ML-r²SCAN gives IrNi<sub>2</sub>Zn (I-4m2) a C<sub>abs</sub>/V of a small sphere in water (700–1350 nm) of 3.30 μm²/μm³. ML-r²SCAN predicts that Y3Mg4Ga (P4/mmm) has a C<sub>abs</sub>/V of a small sphere in water (700–1350 nm) of 5.11 μm²/μm³. ML-r²SCAN predicts that Y3Ag2Zn3 (Cmcm) has a C<sub>abs</sub>/V of a small sphere in water (700–1350 nm) of 4.69 μm²/μm³. ML-r²SCAN predicts that Ba<sub>3</sub>Zn<sub>2</sub>Ni (P-3m1) has a C<sub>abs</sub>/V of a small sphere in water (700–1350 nm) of 8.59 μm²/μm³. ML-r²SCAN predicts that YGaRh (P-62m) has a C<sub>abs</sub>/V of a small sphere in water (700–1350 nm) of 5.90 μm²/μm³. ML-r²SCAN predicts that Sc<sub>4</sub>RuIr<sub>3</sub> (Pmmm) has a C<sub>abs</sub>/V of a small sphere in water (700–1350 nm) of 4.57 μm²/μm³. ML-r²SCAN gives Y<sub>13</sub>Hf<sub>13</sub>Mg<sub>2</sub>Zn<sub>2</sub> (P-1) a C<sub>abs</sub>/V of a small sphere in water (700–1350 nm) of 5.12 μm²/μm³. ML-r²SCAN predicts that ZrBa2Al2 (C2/c) has a C<sub>abs</sub>/V of a small sphere in water (700–1350 nm) of 6.16 μm²/μm³. ML-r²SCAN gives Sc<sub>6</sub>SbAs<sub>2</sub>S<sub>3</sub> (C2/m) a C<sub>abs</sub>/V of a small sphere in water (700–1350 nm) of 14.2 μm²/μm³. ML-r²SCAN predicts that YNiPdGe2 (P4/nmm) has a C<sub>abs</sub>/V of a small sphere in water (700–1350 nm) of 6.54 μm²/μm³. ML-r²SCAN gives Zr<sub>2</sub>Zn<sub>2</sub>Sn (C2/m) a C<sub>abs</sub>/V of a small sphere in water (700–1350 nm) of 5.51 μm²/μm³. ML-r²SCAN predicts that La<sub>2</sub>Pd<sub>3</sub>Sn<sub>2</sub> (C2/m) has a C<sub>abs</sub>/V of a small sphere in water (700–1350 nm) of 5.94 μm²/μm³. ML-r²SCAN gives YScPd<sub>2</sub> (P4/mmm) a C<sub>abs</sub>/V of a small sphere in water (700–1350 nm) of 6.89 μm²/μm³. ML-r²SCAN gives TbZrGa2Ir8 (F-43m) a C<sub>abs</sub>/V of a small sphere in water (700–1350 nm) of 3.10 μm²/μm³. ML-r²SCAN predicts that Mg<sub>5</sub>Au<sub>7</sub> (Immm) has a C<sub>abs</sub>/V of a small sphere in water (700–1350 nm) of 2.22 μm²/μm³. ML-r²SCAN predicts that Ag<sub>4</sub>Ga<sub>2</sub>Sc (P-1) has a C<sub>abs</sub>/V of a small sphere in water (700–1350 nm) of 4.06 μm²/μm³. ML-r²SCAN predicts that Li2NiP2 (P63/mmc) has a C<sub>abs</sub>/V of a small sphere in water (700–1350 nm) of 10.5 μm²/μm³. ML-r²SCAN gives Y3Mg3AuPt2 (P-62m) a C<sub>abs</sub>/V of a small sphere in water (700–1350 nm) of 5.58 μm²/μm³. ML-r²SCAN gives Na<sub>2</sub>Sr<sub>4</sub>Hf<sub>15</sub>N<sub>17</sub> (R3m) a C<sub>abs</sub>/V of a small sphere in water (700–1350 nm) of 5.97 μm²/μm³. ML-r²SCAN gives Sr<sub>2</sub>YGa<sub>2</sub>Ge<sub>2</sub> (Immm) a C<sub>abs</sub>/V of a small sphere in water (700–1350 nm) of 5.84 μm²/μm³. ML-r²SCAN gives Ca<sub>2</sub>PdPt<sub>3</sub>Mg<sub>4</sub> (P-4m2) a C<sub>abs</sub>/V of a small sphere in water (700–1350 nm) of 4.68 μm²/μm³. ML-r²SCAN predicts that Ni<sub>4</sub>RuIr<sub>3</sub> (Pmmm) has a C<sub>abs</sub>/V of a small sphere in water (700–1350 nm) of 1.80 μm²/μm³. ML-r²SCAN gives Co<sub>7</sub>Ni<sub>9</sub> (P4/mmm) a C<sub>abs</sub>/V of a small sphere in water (700–1350 nm) of 3.76 μm²/μm³. ML-r²SCAN gives NaMn<sub>3</sub>NiIr<sub>2</sub>Au<sub>21</sub> (R-3m) a C<sub>abs</sub>/V of a small sphere in water (700–1350 nm) of 4.49 μm²/μm³. ML-r²SCAN predicts that Ba<sub>2</sub>PtAl<sub>4</sub>Si<sub>3</sub> (P-4m2) has a C<sub>abs</sub>/V of a small sphere in water (700–1350 nm) of 5.24 μm²/μm³. ML-r²SCAN gives NbRuZn (P-62m) a C<sub>abs</sub>/V of a small sphere in water (700–1350 nm) of 3.19 μm²/μm³. ML-r²SCAN predicts that BaMg<sub>2</sub>In<sub>3</sub> (P6<sub>3</sub>/mmc) has a C<sub>abs</sub>/V of a small sphere in water (700–1350 nm) of 3.37 μm²/μm³. ML-r²SCAN+rVV10 gives Ru3AuTe8 (ruthenium gold telluride) (C2/m, monoclinic) a C<sub>abs</sub>/V of a small sphere in water (700–1350 nm) of 4.63 μm²/μm³. ML-r²SCAN predicts that Nb<sub>3</sub>C (Pnma) has a C<sub>abs</sub>/V of a small sphere in water (700–1350 nm) of 3.93 μm²/μm³. ML-r²SCAN+rVV10 predicts that Sr<sub>6</sub>P<sub>2</sub>ON (P-1) has a C<sub>abs</sub>/V of a small sphere in water (700–1350 nm) of 8.8 μm²/μm³. ML-r²SCAN predicts that Pd7InSb2 (I4/mmm) has a C<sub>abs</sub>/V of a small sphere in water (700–1350 nm) of 4.34 μm²/μm³. ML-r²SCAN gives Sc4Ru3Rh (I4/mmm) a C<sub>abs</sub>/V of a small sphere in water (700–1350 nm) of 9.5 μm²/μm³.